formula & symmetry & functional & bulk over shear modulus \\
\hline
YMgAu2Si2 & P-3m1 & ML-r²SCAN & 2.16 \\